{"formula": "58ZnO·42ZrO2 glass", "xc": "ML-r²SCAN+rVV10", "remark": "a learned potential made the glass", "energy of formation from the elements [eV/atom]": -2.64}
{"formula": "amorphous Zr52Si24Co24 oxide", "xc": "ML-r²SCAN+rVV10", "remark": "a learned potential made the glass", "energy of formation from the elements [eV/atom]": -3.15}
{"formula": "37.9Al2O3·35.9GeO2·26.2ZrO2 glass", "xc": "ML-r²SCAN+rVV10", "remark": "a learned potential made the glass", "energy of formation from the elements [eV/atom]": -2.88}
{"formula": "amorphous Al60Mg29Co11 oxynitride with 66% N", "xc": "ML-r²SCAN+rVV10", "remark": "a learned potential made the glass", "energy of formation from the elements [eV/atom]": -1.77}
{"formula": "amorphous Si54B38P8", "xc": "ML-r2SCAN meta-GGA", "remark": "a learned potential made the glass", "energy of formation from the elements [eV/atom]": 0.16}
{"formula": "Sb42Te10Se48 glass", "xc": "ML-r²SCAN+rVV10", "remark": "a learned potential made the glass", "energy of formation from the elements [eV/atom]": -0.15}
{"formula": "76.3SnO2·12.1Ga2O3·8.1WO3·3.5In2O3 glass", "xc": "ML-r²SCAN+rVV10", "remark": "a learned potential made the glass", "energy of formation from the elements [eV/atom]": -1.83}
{"formula": "Ni64Hf6N30 glass", "xc": "ML-r2SCAN meta-GGA", "remark": "a learned potential made the glass", "energy of formation from the elements [eV/atom]": 0.00}